{"formula": "HfNiCu2", "sg": "#139", "xc": "ML-DFT-r2SCAN", "imaginary part of the interband dielectric function at 5 eV": 10.6}
{"formula": "Mg8Co2Ag", "sg": "#44", "xc": "ML-DFT-r2SCAN", "imaginary part of the interband dielectric function at 5 eV": 2.45}
{"formula": "Ba2Sr3CaAs6Au6", "sg": "Pnnm", "xc": "ML-DFT-r2SCAN", "imaginary part of the interband dielectric function at 5 eV": 6.98}
{"formula": "SrHfZr2N4", "sg": "#166", "xc": "ML-DFT-r2SCAN", "imaginary part of the interband dielectric function at 5 eV": 4.54}
{"formula": "Pt5SiBi", "sg": "#123", "xc": "ML-DFT-r2SCAN", "imaginary part of the interband dielectric function at 5 eV": 8.27}
{"formula": "Hf2IrAs", "sg": "#11", "xc": "ML-DFT-r2SCAN", "imaginary part of the interband dielectric function at 5 eV": 12.4}
{"formula": "Ba6Nb2Ni16Sb11P3", "sg": "#194", "xc": "ML-DFT-r2SCAN", "imaginary part of the interband dielectric function at 5 eV": 7.76}
{"formula": "Ag2AuTi8", "sg": "#12", "xc": "ML-DFT-r2SCAN", "imaginary part of the interband dielectric function at 5 eV": 6.47}
{"formula": "V3Zn2Ni3", "sg": "#139", "xc": "ML-DFT-r2SCAN", "imaginary part of the interband dielectric function at 5 eV": 7.87}
{"formula": "HfFe2Si2B", "sg": "#123", "xc": "ML-DFT-r2SCAN", "imaginary part of the interband dielectric function at 5 eV": 11.9}
{"formula": "VCu", "sg": "#67", "xc": "ML-DFT-r2SCAN", "imaginary part of the interband dielectric function at 5 eV": 8.09}
{"formula": "ZnHf3", "sg": "#25", "xc": "ML-DFT-r2SCAN", "imaginary part of the interband dielectric function at 5 eV": 7.45}